{"compound": "Ir3Pt5", "space_group": "P4/ncc", "method": "ML-r2SCAN", "elastic tensor component C13 [GPa]": 230}
{"compound": "AsS2", "space_group": "C2/m", "method": "ML-r2SCAN+rVV10 shifted to the HSE06 gap", "Δn at 589 nm": 1.5}
{"compound": "matlockite-type PbIF", "method": "ML-r2SCAN shifted to the HSE06 gap + SOC", "birefringence in the long-wavelength limit": 0.3}
{"compound": "Al2Ba5O10", "space_group": "C2221", "method": "ML-PBEsol+U", "maximum longitudinal piezoelectric coefficient d_33* [pC/N]": 3}
{"compound": "LaP6Si4", "space_group": "P-6m2", "method": "ML-r2SCAN", "imaginary permittivity ε″ at 633 nm": 8}
{"compound": "MgY3Ca3Te8", "space_group": "R-3m", "method": "ML-r2SCAN", "hyperbolic window width [eV]": 0.00}
{"compound": "Ta2V3Cu", "space_group": "P63/mmc", "method": "ML-r2SCAN", "elastic tensor component C13 [GPa]": 154}
{"compound": "S19H19MnN", "space_group": "P21", "method": "ML-r2SCAN+rVV10 shifted to the HSE06 gap", "reciprocal dispersive power": 14}